Machine-learning estimates (not simulated directly)

crystal & symmetry & theory & result \\
\hline
Nb$_5$TiRu$_5$ & C2/m & ML-r2SCAN & colour CIELAB (L*) 82 \\
Ta6Ti2Nb5VCr5 & R-3m & ML-r2SCAN & volume 16 Å³/atom \\